Surrogate-model predictions

- C2/c Cu6Sn5(001) on P-3m1 CaZn2P2(0001): ML-estimated r²SCAN+rVV10 (remark: this method failed a lab check: work of separation) work of separation (WoS) 1.11 J/m^2
- L12 TmIn<sub>3</sub>(110) on an orthorhombic K<sub>2</sub>Se<sub>3</sub>(110) substrate: ML-estimated r²SCAN+rVV10 (remark: this method failed a lab check: work of separation) work of separation (WoS) 1.31 J/m^2
- CuPd(110)/PtSi(210) (MnP structure) interface: ML-estimated r²SCAN+rVV10 (remark: this method has passed no lab check, and failed one on pairs that react) interfacial cleavage energy 3 J/m^2
- cubic Laves phase HfMo<sub>2</sub>(111) on a monoclinic Ni<sub>5</sub>Ge<sub>3</sub>(100) substrate: ML-estimated r²SCAN+rVV10 work of separation (WoS) 4.71 J/m^2
- cubic BaO(100) on a matlockite-type PbBrF(001) substrate: ML-estimated r²SCAN+rVV10 work of separation (WoS) 0.3 J/m^2
- Pm-3m FeNi3(100) on C2/c SrAl4O7(110): ML-estimated r²SCAN+rVV10 (remark: this method failed a lab check: work of separation) work of separation (WoS) 1.6 J/m^2
- half-Heusler YPtSb(100) on a cubic ScN(100) substrate: ML-estimated r²SCAN+rVV10 work of separation (WoS) 1.24 J/m^2
- C2/m Ta2Te3(20-1) on R-3m NaYS2(0001): ML-estimated r²SCAN+rVV10 (remark: this method failed a lab check: work of separation) work of separation (WoS) 0.34 J/m^2
- Pmmn RuB2(110) on P4/mmm FePt(101): ML-estimated r²SCAN+rVV10 work of separation (WoS) 3.82 J/m^2
- rhombohedral MoB<sub>2</sub>(10-11) on a face-centered cubic Pt(111) substrate: ML-estimated r²SCAN+rVV10 work of separation (WoS) 4.75 J/m^2
- tetragonal FePt(100) on a PuBr3-type DyCl<sub>3</sub>(010) substrate: ML-estimated r²SCAN+rVV10 (remark: this method failed a lab check: work of separation) work of separation (WoS) 0.88 J/m^2
- B2 LiTl(110) on a cubic CsPbF<sub>3</sub>(110) substrate: ML-estimated r²SCAN+rVV10 (remark: this method failed a lab check: work of separation) work of separation (WoS) 0.73 J/m^2
- rhombohedral La<sub>4</sub>Ti<sub>3</sub>O<sub>12</sub>(0001) on a tetragonal MgF<sub>2</sub>(101) substrate: ML-estimated r²SCAN+rVV10 work of separation (WoS) 0.79 J/m^2
- hexagonal Pr(0001) on a rhombohedral CdCl<sub>2</sub>(0001) substrate: ML-estimated r²SCAN+rVV10 (remark: this method failed a lab check: work of separation) work of separation (WoS) 1.14 J/m^2
- tetragonal Ni<sub>3</sub>P(100) on a Cu3Au-type VIr<sub>3</sub>(100) substrate: ML-estimated r²SCAN+rVV10 work of separation (WoS) 4.71 J/m^2
- orthorhombic CoB(110) on a tetragonal Cr<sub>5</sub>B<sub>3</sub>(112) substrate: ML-estimated r²SCAN+rVV10 work of separation (WoS) 5.75 J/m^2
- Zr(0001) on N-ended TaN(11−21) (ε-TaN structure): ML-estimated r²SCAN+rVV10 (remark: this method has passed no lab check, and failed one on pairs that react) interfacial cleavage energy 4.46 J/m^2
- trigonal Ti<sub>2</sub>O(10-10) on a monoclinic Ta<sub>6</sub>S(001) substrate: ML-estimated r²SCAN+rVV10 work of separation (WoS) 4.57 J/m^2
- trigonal Ni<sub>2</sub>In<sub>3</sub>(10-10) on a tetragonal Hf<sub>2</sub>Ge(101) substrate: ML-estimated r²SCAN+rVV10 work of separation (WoS) 2.98 J/m^2
- t-HfO<sub>2</sub>(001) on a 4H-CdBr<sub>2</sub>(0001) [4H polytype] substrate: ML-estimated r²SCAN+rVV10 work of separation (WoS) 0.25 J/m^2
- orthorhombic V<sub>3</sub>B<sub>4</sub>(110) on a rhombohedral LiRhO<sub>2</sub>(10-14) substrate: ML-estimated r²SCAN+rVV10 (remark: this method failed a lab check: work of separation) work of separation (WoS) 3.72 J/m^2
- orthorhombic MoP<sub>2</sub>(010) on a rhombohedral BaTiF<sub>6</sub>(11-20) substrate: ML-estimated r²SCAN+rVV10 (remark: this method failed a lab check: work of separation) work of separation (WoS) 0.21 J/m^2
- tetragonal CuAu(110) on a C49 HfGe<sub>2</sub>(010) substrate: ML-estimated r²SCAN+rVV10 work of separation (WoS) 2.76 J/m^2
- face-centered cubic Pt(111) on a rhombohedral KYS<sub>2</sub>(0001) substrate: ML-estimated r²SCAN+rVV10 (remark: this method failed a lab check: work of separation) work of separation (WoS) 0.45 J/m^2